Crystal; Space group; Method; Interband ε2 (0.5 eV)
Ca₄Y₆Zr₂Si₁₅Rh₃; P6/mmm; ML-r²SCAN; 43.5
Ca2Y6Al21Ga7Cu4; P31m; ML-r²SCAN; 65
La₂MgCu₄Ga₃; P-4m2; ML-r²SCAN; 94
Hf₄Nb₂Fe₉Ge₃; C2; ML-r²SCAN; 70